Machine-learning estimates for real and hypothetical materials (not calculations)

| Compound | Method | Unrelaxed work of separation W_sep [J/m2] |
|---|---|---|
| Cu(110) contact to 1L-ZrSe2 | ML-r²SCAN+rVV10 | 1.13 |
| Os(0001) contact to 1L-BiOBr | ML-r²SCAN+rVV10 | 0.50 |